Estimated by a model fitted to DFT

## alpha-Al2O3, boron at an aluminum site next to a F_O substitution
ML-estimated HSE06 results
binding energy (positive if they attract) (B_Al(+1) + F_O(+1) → B_Al–F_O(+2)): 0.22 eV

## Cu2O in Pn-3m, Te replacing an O atom beside substitutional I on the O sublattice
estimated HSE06 results
energy released by the reaction I_O(+1) + Te_O(+1) → I_O–Te_O(+2): 0.03 eV

## quartz-type GeO2, N on O's site next to Ti on Ge's site
ML-HSE06 results
binding energy with the Fermi level at the conduction band's bottom: -0.15 eV

## fluorite CaF2, 1NN complex of Ta substituting for Ca with Cu at an interstitial site
ML-HSE06 results
binding energy (positive if they attract) (Fermi level at the conduction band's bottom): 0.73 eV

## HfZrO4 in Pc, barium at a zirconium site next to a Cd_Zr substitution, an ordered alloy
ML-HSE06 results
binding energy of the pair in charge state -2: 0.87 eV

## In0.5Ga0.5As, with In and Ga in alternate (001) planes (the real alloy is mostly random), beryllium at a gallium site next to manganese substituting for gallium
ML-predicted HSE06 results
remark: shallow levels aren't counted
position of the -1/-2 level above the VBM: 0.41 eV

## monoclinic HfO2, complex of a calcium atom occupying a hafnium site and iron on the hafnium site
ML-HSE06 results
pair binding energy (Ca_Hf(-2) + Fe_Hf(-2) → Ca_Hf–Fe_Hf(-4)): -0.74 eV

## baddeleyite (ZrO2), complex of a C_O substitution and tungsten substituting for zirconium
surrogate HSE06 results
defect-pair binding energy for C_O(-2) + W_Zr(+1) → C_O–W_Zr(-1): 1.72 eV

## 3C-SiC, Si monovacancy directly beside substitutional Ga on the C site
estimated HSE06 results
reaction energy gain for Ga_C(+2) + v_Si(0) → Ga_C–v_Si(+2): 3.69 eV

## bixbyite In2O3, 1NN complex of a single F interstitial with one Ca atom in place of a host In atom
estimated HSE06 results
energy lowering upon pairing, Ca_In(-1) + F_i(-1) → Ca_In–F_i(-2): -0.02 eV

## low quartz (SiO2), substitutional K on the Si sublattice paired with P at an O site
ML-estimated HSE06 results
energy lowering upon pairing, K_Si(-1) + P_O(+1) → K_Si–P_O(0): 5.99 eV

## silicon, nearest-neighbour pair of substitutional Pd on the Si site and Ge on the Si sublattice
surrogate HSE06 results
binding energy at E_F = the valence band's top: 0.04 eV

## YF3 in Pnma, calcium migration by the interstitial mechanism, orthorhombic, charge +2
estimated r2SCAN results
rate-limiting migration barrier: 1.58 eV

## wurtzite AlN in P63mc, vacancy on the Al site next to an extra, interstitial Na atom
estimated HSE06 results
pair binding energy at total charge +1: 1.36 eV

## zinc-blende ZnTe, nearest-neighbor pair of a Li atom at an interstitial site and a Cl_Te substitution
ML-HSE06 results
energy lowering upon pairing, Cl_Te(-1) + Li_i(+1) → Cl_Te–Li_i(0): 0.67 eV

## zinc-blende InP in F-43m, B_In-F_i complex
ML-predicted HSE06 results
remark: shallow levels aren't counted
transition level above valence band (+1/0): 0.48 eV

## SiGe, ordered as zinc blende (the real alloy is random), mobile interstitial Fe with charge +2
surrogate r2SCAN results
hopping barrier for long-range diffusion: 0.66 eV

## wurtzite GaN in P63mc, I_N-Si_N complex
estimated HSE06 results
stabilization energy of the pair in I_N(+2) + Si_N(+1) → I_N–Si_N(+3): -0.16 eV

## ZnO in P63mc, Bi interstitial carrying total charge +1, wurtzite
surrogate r2SCAN results
migration barrier: 0.91 eV

## diamond-cubic Ge in Fd-3m, Te on Ge's site next to interstitial Li
ML-HSE06 results
binding energy in the neutral charge state: 0.06 eV

## A-La2O3, Y_La-C_i complex
ML-predicted HSE06 results
remark: shallow levels aren't counted
thermodynamic charge transition level (0/-2) from the valence band: 3.64 eV

## cubic diamond (C), Nb at a site normally held by C as a nearest neighbour of a single Be atom replacing C
estimated HSE06 results
remark: shallow levels aren't counted
ε(0/-1) above the valence band maximum: 2.35 eV

## beta-Ga2O3, first-neighbour pair formed by the K_i defect and substitutional Zr on the Ga site
surrogate HSE06 results
pair binding energy (Zr_Ga(+1) + K_i(+1) → Zr_Ga–K_i(+2)): -0.35 eV

## β-Si3N4, complex of Si substituting for N and substitutional La on the Si site at nearest-neighbour separation
surrogate HSE06 results
binding energy (positive if they attract) (La_Si(0) + Si_N(+1) → La_Si–Si_N(+1)): 2.19 eV